Estimates, from a fitted model

Each compound, then its ML-estimated energy gap [electron volts]
LaGa₃Te₆ is 0.8
AlCd₂AgO₄ is 2.2
KPSe₂O₈ is 4.5
AlGd₄BS₉ is 2.7
Sr3ZnTa2O9 [P-3m1] is 4.4
CsBaFO₃Si is 6.6
Pt₂Ca₂Sr₃Se₂O₅ is 1.6
AgNiGa₂ErTe₆ is 0.53
Tl₀.₄Cr₀.₆Cl₃ is 1.9
Bi₃PCuO₈ is 2.2
BaGeIn₂S₆ [R3, #146] is 2.9
Cs₂Sn₀.₃₇Ge₀.₆₃P₂S₆ is 2.6
HfSe₀.₄₇O₁.₅₃ is 3.4
KSmSe₄O₁₀ is 4.1
BaCu₂Sn₀.₆Si₀.₄Se₄ is 1.8
Sn₃Mg₂Cs₆Te₁₁ is 1.3
Al₆Se₇ is 2.5
GaCsF₄ is 8.1
Rb0.7Na0.3MgO6H9 is 5.8
Ge₀.₉₅Ba₀.₀₅S is 1.7
BaTe₀.₀₆Se₂.₉₄ is 1.6
KBiTiO4 is 3.2
PbBiSe₃ is 0.43
Cd₂K₃F₇ is 6.6
Zn₀.₉₆Mn₀.₀₄S [F-43m, #216] is 3.6
KBi₀.₉As₀.₁Te₂ is 0.48
BrCdBi is 1.3
Tl₂Hg₂.₉₆Cd₀.₀₄Se₄ is 1.5
Fe₂SrPO₁₁ is 1.9
Hg₃AsSe₃.₆₈S₀.₃₂I is 2.1
ErLaS₂Br₂ is 3.2
SbTeIr is 0.64